Rough figures, taken from calculations and perturbed at random

| crystal | space group | case | method | remark | result |
|---|---|---|---|---|---|
| monoclinic HfO2 | - | Hf monovacancy in the first coordination shell of one Nb atom in place of a host Hf atom | approximate HSE06 | Nb_Hf–v_Hf(-4) may not be converged; Nb_Hf–v_Hf can rearrange into a lower defect; v_Hf(-4) may not be converged | charge-conserving binding energy for Nb_Hf(0) + v_Hf(-4) → Nb_Hf–v_Hf(-4) 0.43 eV |
| beta-Ga2O3 | C2/m | Ca on Ga's site next to Si on Ga's site | approximate HSE06 | - | pair binding energy (Ca_Ga(-1) + Si_Ga(+1) → Ca_Ga–Si_Ga(0)) 0.64 eV |